Estimated by a model fitted to DFT

formula  symmetry  case  functional  energy released by the reaction Ba_Hf(-2) + N_i(+2) → Ba_Hf–N_i(0) [eV]
monoclinic HfO2  P21/c  Ba_Hf-N_i complex  ML-estimated HSE06  1.86